Properties predicted by machine learning for real and hypothetical materials (not first-principles results)

At the ML-r2SCAN meta-GGA level, Sc2NiLa intermetallic (#123) shows a bare plasma frequency ω_pl of 3.93 eV.

At the ML-r2SCAN meta-GGA level, Hf8Al2PdPt (P-1) shows a bare plasma frequency ω_pl of 2.59 eV.